Crystal  Space group  Theory  CBM effective mass [m_e]
Al₂CrO₅  Cmcm  ML-r2SCAN+U  7.3
C₁₅H₁₁ClLiN₃O₄  P1̄  ML-r2SCAN+rVV10  7.7
Ba3Al2O5Cl2  I213  ML-DFT-r2SCAN  0.45
RbCuZrSe3  Cmcm  ML-r2SCAN+rVV10  0.69
Ba₂Pd₃O₈  C2/m  ML-DFT-r2SCAN  2.71
ordered Sr₀.₂Ca₀.₈O  I4/m  ML-DFT-r2SCAN  0.58
BaYPuO₆  P3̄1c  ML-DFT-r2SCAN  28
Ba4Ta2NbF23  Cm  ML-DFT-r2SCAN  38
C₁₆H₄₀CuN₁₄  I4/m  ML-r2SCAN+rVV10  26.7
Ba₄SrTiTa₂O₁₂  P2₁  ML-DFT-r2SCAN  1.26
BaYbSi4N7  P63mc  ML-DFT-r2SCAN  12.7
Cs₄InSbBr₁₂  P4/mmm  ML-r2SCAN+rVV10  0.60
TlKRhF₆  P312  ML-DFT-r2SCAN  21.5
N₂Se₂S  P1̄  ML-r2SCAN+rVV10  0.86
Y3Sc3Cr2GeO14  Pnma  ML-r2SCAN+U  3.9
ordered GdIn₀.₄Ga₀.₆Te₃  Ama2  ML-r2SCAN+rVV10  0.82